ML-hybrid DFT (HSE06) gives Li<sub>18</sub>H<sub>14</sub>FNS<sub>2</sub> (P-1, no. 2) a predicted band gap of 4.45 eV. ML-hybrid DFT (HSE06) gives lanthanum palladium antimonide (LaPd<sub>3</sub>Sb<sub>2</sub>) (Cmmm, no. 65) a predicted band gap of 0.00 eV. ML-hybrid DFT (HSE06) predicts that InGaS<sub>2</sub>F (P4/mmm, no. 123) has a predicted band gap of 0.00 eV. ML-hybrid DFT (HSE06) gives K<sub>2</sub>UO<sub>2</sub>Br<sub>4</sub> (P2<sub>1</sub>/c, no. 14) a predicted band gap of 3.32 eV. ML-hybrid DFT (HSE06) gives Sr2Mn3ZnSn3O12 (P21) a predicted band gap of 2.08 eV. ML-DD-r2SCANH with spin-orbit coupling gives rubidium mercury oxide (Rb<sub>2</sub>HgO<sub>2</sub>) (I4/mmm, no. 139) a predicted band gap of 5.14 eV. ML-hybrid DFT (HSE06) gives potassium calcium nickel fluoride (K<sub>3</sub>Ca<sub>2</sub>NiF<sub>9</sub>) (P-3m1, no. 164) a predicted band gap of 6.80 eV. ML-hybrid DFT (HSE06) gives barium palladium neodymium sulfide (BaPdNdS<sub>3</sub>) (C2/m, no. 12) (remark: 4f levels left out) a predicted band gap of 0.00 eV. ML-hybrid DFT (HSE06) predicts that calcium magnesium antimonide (CaMgSb<sub>4</sub>) (C2/m, no. 12) has a predicted band gap of 0.00 eV. ML-GW (G₀W₀@r2SCAN) predicts that magnesium selenide (MgSe) (P3<sub>2</sub>21, no. 154) has a predicted band gap of 4.20 eV. ML-G0W0 with spin-orbit coupling predicts that HfAs<sub>2</sub>O<sub>7</sub> (R-3c, no. 167) has a predicted band gap of 7.59 eV. ML-hybrid DFT (HSE06) predicts that monoclinic MgIn₂SeSO₂ (P2₁/c, #14) has a predicted band gap of 1.88 eV. ML-hybrid DFT (HSE06) gives Ba<sub>3</sub>LaB<sub>9</sub>O<sub>18</sub> (P6<sub>3</sub>/m, no. 176) a predicted band gap of 7.01 eV. ML-hybrid DFT (HSE06) predicts that potassium sodium scandium chloride (KNaSc<sub>2</sub>Cl<sub>8</sub>) (P2/m, no. 10) has a predicted band gap of 4.83 eV. ML-hybrid DFT (HSE06) predicts that NbSiTe<sub>3</sub>Se<sub>3</sub> (R-3c, no. 167) has a predicted band gap of 0.41 eV. ML-hybrid DFT (HSE06) predicts that LiSnAs (P63mc) has a predicted band gap of 0.47 eV. ML-hybrid DFT (HSE06) predicts that triclinic Mn1 O6 Sr2 W1 (P-1, triclinic) has a predicted band gap of 2.77 eV. ML-hybrid DFT (HSE06) predicts that iron cobalt oxide (FeCoO<sub>3</sub>) (R-3m, no. 166) has a predicted band gap of 2.96 eV. ML-G0W0 with spin-orbit coupling gives barium yttrium silver selenide (BaYAgSe<sub>3</sub>) (Cmcm, no. 63) a predicted band gap of 2.43 eV. ML-G0W0 with spin-orbit coupling gives yttrium scandium aluminum oxide (Y<sub>3</sub>Sc<sub>2</sub>Al<sub>3</sub>O<sub>12</sub>) (P2<sub>1</sub>/c, no. 14) a predicted band gap of 7.37 eV. ML-hybrid DFT (HSE06) predicts that LaGaTeO<sub>6</sub> (Pna2<sub>1</sub>, no. 33) has a predicted band gap of 4.43 eV. ML-hybrid DFT (HSE06) gives copper magnesium nickel oxide (Cu<sub>3</sub>Mg<sub>5</sub>NiO<sub>9</sub>) (P-1, no. 2) a predicted band gap of 3.10 eV. ML-HSEsol predicts that Sb<sub>11</sub>Sc<sub>12</sub>O<sub>44</sub>(PO<sub>4</sub>) (C2, no. 5) has a predicted band gap of 4.46 eV. ML-hybrid DFT (HSE06) predicts that Sr<sub>2</sub>YCu<sub>2</sub>AlO<sub>7</sub> (Ima2, no. 46) has a predicted band gap of 2.90 eV.